Surrogate-model predictions

1. face-centered cubic Pd (100)/cubic LaPt₂ (111) stack: estimated r2SCAN+rVV10 work of separation 3.95 J/m^2
2. P63/mmc Tc(10-10) on R32 Ni3Se2(10-11): estimated r2SCAN+rVV10 work of separation 2.77 J/m^2
3. NaCl-type KI (100)/tetragonal LaCuOS (001) stack: estimated r2SCAN+rVV10 work of separation 0.52 J/m^2
4. Sr (111) bonded to Ga₂O₃ (112̄0) (corundum structure): estimated r2SCAN+rVV10 (remark: this method failed a lab check: a work of adhesion's change between two substrates) work of separation 2.41 J/m^2
5. P-4m2 CdZnTe2(001) [zincblende (100)] on P213 FeSi(100): estimated r2SCAN+rVV10 work of separation 1.63 J/m^2
6. tetragonal CoSn₂ (100)/cubic GaN (111)A stack: estimated r2SCAN+rVV10 (remark: this method failed a lab check: work of separation) work of separation 2.34 J/m^2
7. cubic SrMg (111)/cubic Mo₃Si (100) stack: estimated r2SCAN+rVV10 work of separation 2.41 J/m^2
8. monoclinic Ni₃Sn₄ (100)/tetragonal BiOI (001) stack: estimated r2SCAN+rVV10 (remark: this method failed a lab check: work of separation) work of separation 0.84 J/m^2
9. hexagonal YB₂ (112̄0)/hexagonal YSi₂ (101̄0) stack: estimated r2SCAN+rVV10 work of separation 2.55 J/m^2
10. tetragonal AuI (001)/tetragonal ScVO₄ (110) stack: estimated r2SCAN+rVV10 work of separation 0.25 J/m^2
11. hexagonal NbSe₂ (0001)/monoclinic ZnV₂O₆ (101̄) stack: estimated r2SCAN+rVV10 (remark: this method failed a lab check: work of separation) work of separation 0.3 J/m^2
12. Ir (001) bonded to Bi₂O₃ (1̄01) (bismite structure): estimated r2SCAN+rVV10 (remark: this method failed a lab check: a work of adhesion's change between two substrates) work of separation 1.61 J/m^2
13. cubic NiAl (110)/tetragonal NbAs (001) stack: estimated r2SCAN+rVV10 work of separation 3.89 J/m^2
14. I41/amd YSi2(001) on R-3m NaLuS2(10-14): estimated r2SCAN+rVV10 (remark: this method failed a lab check: work of separation) work of separation 0.76 J/m^2
15. Au (001) bonded to CaZrO₃ (001) (orthorhombic perovskite structure): estimated r2SCAN+rVV10 (remark: this method failed a lab check: a work of adhesion's change between two substrates) work of separation 0.94 J/m^2
16. full-Heusler Co₂FeAl (111)/orthorhombic Mo₂C (101) stack: estimated r2SCAN+rVV10 work of separation 4.87 J/m^2